Formula & Method & Remark & Mass density [g/cm³] \\
\hline
amorphous Zr64Te28Ge8 oxide & ML-r²SCAN+rVV10 & a learned potential made the glass & 5.29 \\
amorphous Ti49B40Ta11 & ML-r²SCAN & a learned potential made the glass & 6.33 \\
amorphous Sn41Ga23In22Zr14 oxide & ML-r²SCAN+rVV10 & a learned potential made the glass & 6.23 \\
amorphous MgO–ZnO (53 mol% MgO, 47 mol% ZnO) & ML-r²SCAN+rVV10 & a learned potential made the glass & 4.15 \\
amorphous Hf52In48 oxide & ML-r²SCAN+rVV10 & a learned potential made the glass & 8.26 \\
amorphous Si$_{29}$Te$_{44}$Se$_{27}$ (at.%) & ML-r²SCAN+rVV10 & a learned potential made the glass & 4.08 \\
amorphous LuO$_{0.21}$N$_{0.86}$ & ML-r²SCAN+rVV10 & a learned potential made the glass & 9.98 \\
amorphous Co$_{74}$Si$_{7}$B$_{19}$ (at.%) & ML-r²SCAN & a learned potential made the glass & 8.07 \\
amorphous Ge$_{28}$Se$_{56}$S$_{16}$ (at.%) & ML-r²SCAN+rVV10 & a learned potential made the glass & 3.77 \\
amorphous La$_{2}$O$_{3}$–ZrO$_{2}$ (38.9 mol% La$_{2}$O$_{3}$, 61.1 mol% ZrO$_{2}$) & ML-r²SCAN+rVV10 & a learned potential made the glass & 5.92 \\
amorphous As31Ga32Se37 & ML-r²SCAN+rVV10 & a learned potential made the glass & 4.84 \\
amorphous As$_{18}$Se$_{33}$S$_{49}$ (at.%) & ML-r²SCAN+rVV10 & a learned potential made the glass & 3.23 \\
amorphous Hf$_{0.7}$Si$_{0.16}$Zr$_{0.14}$O$_{1.33}$N$_{0.44}$ & ML-r²SCAN+rVV10 & a learned potential made the glass & 8.15 \\
amorphous Ge$_{23}$Sb$_{19}$Te$_{31}$Se$_{27}$ (at.%) & ML-r²SCAN+rVV10 & a learned potential made the glass & 5.29 \\
amorphous P$_{28}$Te$_{39}$S$_{33}$ (at.%) & ML-r²SCAN+rVV10 & a learned potential made the glass & 3.91 \\
amorphous Al$_{0.81}$Zr$_{0.14}$Pb$_{0.05}$O$_{0.55}$N$_{0.67}$ & ML-r²SCAN+rVV10 & a learned potential made the glass & 3.90 \\
amorphous HfO$_{2}$–B$_{2}$O$_{3}$–Al$_{2}$O$_{3}$ (72.6 mol% HfO$_{2}$, 18.5 mol% B$_{2}$O$_{3}$, 8.9 mol% Al$_{2}$O$_{3}$) & ML-r²SCAN+rVV10 & a learned potential made the glass & 6.97 \\
amorphous Al30Sb26Ga25Zn19 oxide & ML-r²SCAN+rVV10 & a learned potential made the glass & 5.02 \\
amorphous Ta$_{60}$Si$_{8}$As$_{15}$Se$_{17}$ (at.%) & ML-r²SCAN+rVV10 & a learned potential made the glass & 12.24 \\
amorphous WO$_{3}$–Al$_{2}$O$_{3}$–ZrO$_{2}$ (72.9 mol% WO$_{3}$, 10.5 mol% Al$_{2}$O$_{3}$, 16.6 mol% ZrO$_{2}$) & ML-r²SCAN+rVV10 & a learned potential made the glass & 5.11 \\
amorphous Sb5Se78S17 & ML-r²SCAN+rVV10 & a learned potential made the glass & 3.97 \\
amorphous SiO$_{2}$–Y$_{2}$O$_{3}$ (88.9 mol% SiO$_{2}$, 11.1 mol% Y$_{2}$O$_{3}$) & ML-r²SCAN+rVV10 & a learned potential made the glass & 2.85 \\
amorphous W82Al9Nb9 & ML-r²SCAN & a learned potential made the glass & 16.12 \\
amorphous As$_{30}$B$_{13}$Se$_{57}$ (at.%) & ML-r²SCAN+rVV10 & a learned potential made the glass & 4.10 \\
amorphous Si59B30Al11 oxide & ML-r²SCAN+rVV10 & a learned potential made the glass & 2.14 \\
amorphous Ir42Si58 & ML-r²SCAN & a learned potential made the glass & 10.14 \\
amorphous Mg$_{0.52}$Hf$_{0.31}$Zr$_{0.17}$O$_{1.11}$N$_{0.24}$ & ML-r²SCAN+rVV10 & a learned potential made the glass & 6.02 \\
amorphous Ni$_{45}$Y$_{11}$W$_{9}$B$_{35}$ (at.%) & ML-r²SCAN & a learned potential made the glass & 8.32 \\
amorphous Si57Sr39W4 oxide & ML-r²SCAN+rVV10 & a learned potential made the glass & 3.55 \\
amorphous Nb$_{2}$O$_{5}$–BaO (77 mol% Nb$_{2}$O$_{5}$, 23 mol% BaO) & ML-r²SCAN+rVV10 & a learned potential made the glass & 4.45 \\
amorphous Ta$_{88}$In$_{12}$ (at.%) & ML-r²SCAN+rVV10 & a learned potential made the glass & 15.01 \\
amorphous ZnO–In$_{2}$O$_{3}$–SnO$_{2}$–Ga$_{2}$O$_{3}$ (50 mol% ZnO, 22.4 mol% In$_{2}$O$_{3}$, 18.4 mol% SnO$_{2}$, 9.2 mol% Ga$_{2}$O$_{3}$) & ML-r²SCAN+rVV10 & a learned potential made the glass & 6.24 \\